At the ML-r2SCAN+rVV10 level, amorphous La66Al20Ir14 oxynitride with 42% N (remark: a learned potential made the glass) shows a Young's modulus of 83 GPa.

According to ML-r2SCAN+rVV10, amorphous Ta58Ti18Bi16Ba8 oxide (remark: a learned potential made the glass) has a Young's modulus of 81 GPa.

At the ML-r2SCAN+rVV10 level, Si0.43B0.34Al0.19Na0.04O1.68 glass (remark: a learned potential made the glass) shows a Young's modulus of 53 GPa.

According to ML-r2SCAN+rVV10, amorphous Sb24Si13In4Se59 (remark: a learned potential made the glass) has a Young's modulus of 17 GPa.

At the ML-r2SCAN+rVV10 level, B0.52H0.41Zr0.07 glass (density 2.129 g/cm³) (remark: a learned potential made the glass) shows a Young's modulus of 213 GPa.

At the ML-r2SCAN+rVV10 level, silicon aluminum zirconium oxynitride glass (Si0.55Al0.37Zr0.08O0.495N0.88) (remark: a learned potential made the glass) shows a Young's modulus of 192 GPa.

According to ML-r2SCAN+rVV10, silicon calcium oxynitride glass (Si0.66Ca0.34O0.883N0.518) (remark: a learned potential made the glass) has a Young's modulus of 106 GPa.

At the ML-r2SCAN+rVV10 level, amorphous Si84Mo16 oxynitride with 64% N (remark: a learned potential made the glass) shows a Young's modulus of 174 GPa.

According to ML-r2SCAN+rVV10, W0.52Y0.25Al0.12Sc0.11O2.28 glass (remark: a learned potential made the glass) has a Young's modulus of 60 GPa.

According to ML-r2SCAN+rVV10, Ti0.85Bi0.15Ox glass (remark: a learned potential made the glass) has a Young's modulus of 110 GPa.

According to ML-r2SCAN+rVV10, Hf0.37Ba0.35Ti0.28O1.65 glass (remark: a learned potential made the glass) has a Young's modulus of 76 GPa.

At the ML-r2SCAN+rVV10 level, amorphous Ta66Ti17Te11W6 oxide (remark: a learned potential made the glass) shows a Young's modulus of 85 GPa.